These calculated values have been blurred a little, so none is exact.

Entry for a Σ27(115) grain boundary in Ir with B at interstitial site 1, substitutional S at the loose site and substitutional Si at the tight site: approximate r²SCAN energy of segregation per defect = -1.66 eV.
The approximate PBE0 functional places the pairing energy (F_O[+] + H_i[+] ⇌ (F_O-H_i)[2+], > 0 is attractive) for F on O's site next to interstitial H in wurtzite BeO (P63mc) at -0.41 eV.
What does approximate HSE give for the E_CBM - E(+/0) of Cl on Se's site next to interstitial H in 2H-WSe2 (P63/mmc)? about 0.92 eV.
With approximate r2SCAN+rVV10, the work of interfacial separation for R-3m RbHoS2(10-14) on P-3m1 MgCl2(0001) is about 0.41 J m⁻².
Density functional theory with approximate r²SCAN puts the metastable E(0/-) - E_VBM for the F–B complex (F_i–B_Si) in 4H-SiC (remark: B_Si–F_i can rearrange into a lower defect) at 2.97 eV.
If approximate PBE0 is used for the Li–Ca complex (Li_Al–Ca_Al) in w-AlN (remark: the host may rearrange around Ca_Al–Li_Al(+1)), the resulting E(+/0) - E_VBM is 1.05 eV.
Modelling B diffusing interstitially in zircon-type HfSiO4 (q=-1) with approximate r²SCAN, one finds that the migration barrier Em in the [0 1 0] direction is 1.15 eV.
Applied to C on O's site next to Mo on In's site in bixbyite In2O3 (Ia-3) (remark: a level of C_O–Mo_In may be missing), approximate r²SCAN gives the lowest energy found at a separation of 3.83 Å relative to the nearest-neighbor pair (charge state +1) as 2.04 eV.
For Be diffusing interstitially in zircon-type HfSiO4 (q=+2), the migration barrier Em in the [0 0 1] direction at the approximate r²SCAN level of theory is about 0.52 eV.
Note that the approximate r²SCAN three-dimensional diffusion barrier (upper limit) for In diffusing interstitially in α-quartz GeO2 (q=+3) is about 1.33 eV.
At the approximate HSE level, the migration barrier in all three dimensions for H migration by the interstitial mechanism in GaSb (F-43m, zinc-blende, charge -1) is 1.0 eV.
Note that the approximate r2SCAN+rVV10 with HSE06 band edges CBM of the top layer relative to the bottom layer for MoTeSe on Mo0.25W0.75S2 is -0.66 eV.
Density functional theory with approximate HSE puts the substitutional impurity energy on the nitrogen site in the bulk region of AlN, referenced to the principal interface site for S in place of N at the interface of AlN on GaN(0001) (2.85×10¹⁴ per cm²) at 0.54 eV.
Evaluating the pairing energy (neutral defects, > 0 is attractive) for the Cr–Au complex (Cr_i–Au_Si) in diamond cubic Si (Fd-3m) with approximate HSE gives 1.80 eV.
Q: What is the approximate PBE0 E(+/0) - E_VBM for the O–O complex (O_i–O_i) in monoclinic HfO2 (remark: O_i–O_i(0) is lower with its parts further apart)? A: about 1.67 eV.
For the interface between In0.25Ga0.75N and the GaN(0001) substrate, the CBM of In0.25Ga0.75N relative to GaN expected from approximate r²SCAN is -0.42 eV.
Result for the vacancy–Si complex (V_N–Si_Al) in 2H-AlN (remark: Si_Al–v_N(+4) may not be converged), approximate HSE level, E_CBM - E(4+/2+): about 5.0 eV.
Approximate r²SCAN predicts the work of adhesion Wad for rigid separation for an AlFe gate on a-HfO2 (remark: a learned potential made the glass) to be 2.1 J m⁻².
